| crystal | symmetry | case | method | remark | result |
|---|---|---|---|---|---|
| Sr2MgScPo4 | R-3m | - | ML-DFT (r2SCAN) | - | resistivity at 300 K 103 μΩ cm |
| triclinic Li<sub>2</sub>C<sub>6</sub>H<sub>4</sub>Te<sub>8</sub>S<sub>2</sub>·2H<sub>2</sub>O | No. 2 | - | ML-r2SCAN+rVV10 | - | estimated band gap 0.5 eV |
| amorphous Sb10Hf53S37 | - | - | ML-r2SCAN with HSE06's shift | a learned potential made the glass; this method failed a lab check | estimated Tauc gap 2.6 eV |
| orthorhombic TlCoO<sub>3</sub> | No. 62 | - | ML-r2SCAN+U | - | static dielectric constant 32 |
| Fr2K3Ir5O10 | R-3m | - | ML-DFT (r2SCAN) | - | bulk modulus 92 GPa |
| cubic Li<sub>3</sub>YN<sub>2</sub> | No. 206 | - | ML-hybrid DFT (HSE06) | - | estimated band gap 3.1 eV |
| monoclinic MnRh<sub>2</sub>Te<sub>4</sub> | No. 12 | - | ML-r2SCAN+rVV10 | - | formation energy -0.4 eV/atom |
| VAu<sub>2</sub>/c-BN (001) contact | - | - | ML-DFT (r2SCAN) | - | interface energy 3.8 J/m² |
| P63/mmc Ti(10-10) on Fd-3m ZnGa2O4(100) | - | - | ML-r2SCAN+rVV10 with HSE06 band edges | this method failed a lab check | electron barrier 0.3 eV |
| Nb<sub>3</sub>Pt/H-terminated diamond (111) contact | - | - | ML-DFT (r2SCAN) | - | interface energy 1.4 J/m² |
| sperrylite (PtAs<sub>2</sub>) | - | for T = 300 K | ML-DFT (r2SCAN) | - | isotopically pure lattice thermal conductivity 31 W/(m K) |
| GdNbO4 | C2/c | N on O's site | ML-r2SCAN with HSE06 band edges | further charges may be stable | transition level above valence band (0/-1) 1.9 eV |
| amorphous tungsten zirconium niobium tantalum oxide (W<sub>0.53</sub>Zr<sub>0.18</sub>Nb<sub>0.16</sub>Ta<sub>0.13</sub>O<sub>2.675</sub>) | - | - | ML-r2SCAN+rVV10 | a learned potential made the glass | density 5.4 g/cm³ |
| tetragonal ScHfN<sub>2</sub> | No. 141 | - | ML-DFT (r2SCAN) | - | resistivity at 300 K 11 μΩ cm |
| orthorhombic PtAu<sub>2</sub>Zn<sub>2</sub> | No. 65 | - | ML-DFT (r2SCAN) | - | estimated band gap 0.0 eV |
| amorphous ZrO<sub>2</sub>–crystalline Os interface, interfacial oxygen 7 nm⁻² | - | - | ML-DFT (r2SCAN) | a learned potential made the glass; this method failed a lab check | effective work function 5.4 eV |
| Fm-3m KF(100) on Pm-3m SrMg(110) | - | - | ML-r2SCAN+rVV10 | this method failed a lab check | work of separation 0.5 J/m² |
| tetragonal Ba<sub>2</sub>SrGa<sub>2</sub>TiO<sub>8</sub>(100) surface | No. 123 | - | ML-r2SCAN+U | - | ionization potential 4.9 eV |
| I4/mcm Ba3SiO5(001) on I4/mmm Ba4As2O(001), fit 2 | - | - | ML-r2SCAN+rVV10 with HSE06 band edges | - | valence offset (film less substrate) -1.6 eV |
| orthorhombic Rb<sub>8</sub>Po<sub>7</sub>Au<sub>8</sub>Se | No. 70 | - | ML-r2SCAN and r2SCAN+rVV10 | - | electronic permittivity 7.0 |
| hexagonal Zr<sub>5</sub>Sn<sub>3</sub>Te | No. 194 | - | ML-DFT (r2SCAN) | - | shear modulus 63 GPa |
| amorphous Al47Ge47Sr6 oxynitride with 24% N | - | - | ML-DFT (r2SCAN) | a learned potential made the glass | estimated gap with tail states 3.0 eV |
| GaTe bilayer | - | - | ML-r2SCAN+rVV10 | this method failed a lab check | work of separation 0.23 J/m² |
| monoclinic Cd<sub>5</sub>ZnO<sub>6</sub> | No. 12 | potassium interstitial | an ML model of the study of a defect (r2SCAN, against HSE06's band edges) | further charges may be stable | defect's formation energy in mid-gap, under the growth that favours it 3.4 eV |